Output of a DFT surrogate for possibly hypothetical materials (not first-principles results).

| crystal | theory | remark | Schottky barrier to the conduction band [eV] |
|---|---|---|---|
| single-layer HfSe2 in contact with Tl(10-10) | ML-r2SCAN+rVV10 with HSE06 band edges | this method failed a lab check | 0.18 |